These calculated values have been blurred a little, so none is exact

Crystal & Symmetry & Case & Theory & Remark & Result \\
\hline
monoclinic HfO2 & P21/c & single Y atom replacing Hf with one S atom in place of a host O atom as its nearest neighbour & approximate HSE06 & a level of S_O–Y_Hf may be missing & position of the +3/+1 level above the VBM 2.17 eV \\
zinc-blende GaAs & - & Cu_Ga-Si_Ga pair & approximate HSE06 & at or just beyond a band edge in HSE06 & transition level above valence band (+1/0) 0.03 eV \\
monoclinic ZrO2 & - & nearest-neighbor pair of Ti on the Zr site and a Ga atom occupying a Zr site & approximate HSE06 & the host may rearrange around Ga_Zr–Ti_Zr(+1) & transition level above valence band (+1/0) 0.64 eV \\
cubic BN & - & complex of a vacant B site and C occupying one N site at nearest-neighbour separation & approximate HSE06 & C_N–v_B(-3) may not be converged; C_N–v_B can rearrange into a lower defect & E(-2/-3) − E_VBM 4.32 eV \\
quartz (SiO2) & P3221 & single Ga atom replacing Si adjacent to one C atom in place of a host O atom & approximate HSE06 & C_O–Ga_Si(-3) may not be converged; C_O–Ga_Si can rearrange into a lower defect & -2/-3 charge-state transition energy above the VBM 6.68 eV \\
3C-SiC & - & Al at a site normally held by Si immediately neighbouring C substituting for Si & approximate HSE06 & - & transition level for +1/0 relative to the VBM -0.07 eV \\
fluorite CaF2 & - & Y on the Ca sublattice and La occupying one Ca site side by side & approximate HSE06 & the host may rearrange around La_Ca–Y_Ca(0); the host may rearrange around La_Ca–Y_Ca(-1) & transition level above valence band (0/-1) 8.56 eV \\
rhombohedral LaAlO3 & R-3c & nearest-neighbour configuration of the Al vacancy and N on the O sublattice & approximate HSE06 & N_O–v_Al(+5) may not be converged; the host may rearrange around N_O–v_Al(+4) & transition level above valence band (+5/+4) 0.77 eV \\
β-Si3N4 & - & O_N-H_i pair & approximate HSE06 & the host may rearrange around O_N–H_i(0) & ε(0/-2) referenced to the valence band edge 5.29 eV \\